Surrogate-model predictions

Within estimated r2SCAN+rVV10, α-SrTa2O6(100) on top of B1 KF(100) is found to have a work of separation of 0.56 J/m².
D019 Ti3Al(0001) on top of trigonal CaMg2As2(0001) was studied in estimated r2SCAN+rVV10 (remark: this method failed a lab check: work of separation), where its work of separation equals 1.5 J/m².
Sr-terminated SrMoO3(001) with a CuPd(110) overlayer was studied in estimated r2SCAN+rVV10 (remark: this method has passed no lab check, and failed one on pairs that react), where its work of separation equals 1.53 J/m².
Within estimated r2SCAN+rVV10, tetragonal Cs2HgO2(001) on top of orthorhombic In4Te3(010) is found to have a work of separation of 0.34 J/m².
Within estimated r2SCAN+rVV10, P6/mmm LaCu2(10-10) on P63/mmc WSe2(0001) (remark: this method failed a lab check: work of separation) is found to have a work of separation of 1.02 J/m².
Within estimated r2SCAN+rVV10, tetragonal SnO(001) on top of triclinic CaGe2O5(100) is found to have a work of separation of 0.41 J/m².
F-43m ZrCoBi(100) on F-43m InP(110) was studied in estimated r2SCAN+rVV10, where its work of separation equals 1.53 J/m².
tetragonal Ti3Ge(110) on top of MAX-phase Ti2GaN(0001) was studied in estimated r2SCAN+rVV10, where its work of separation equals 3.95 J/m².
Cmcm NiB(010) on P42/mnm MgH2(100) was studied in estimated r2SCAN+rVV10 (remark: this method failed a lab check: work of separation), where its work of separation equals 1.77 J/m².
Within estimated r2SCAN+rVV10, Pd2Si(0001) with a Be(0001) overlayer (remark: this method has passed no lab check, and failed one on pairs that react) is found to have a work of separation of 2.91 J/m².
Within estimated r2SCAN+rVV10, CaCu5-type ThIr5(11-21) on top of orthorhombic GaO2H(100) (remark: this method failed a lab check: work of separation) is found to have a work of separation of 1.13 J/m².
cubic Mo3Ga(110) on top of orthorhombic Fe3Al2Si4(010) was studied in estimated r2SCAN+rVV10, where its work of separation equals 4.73 J/m².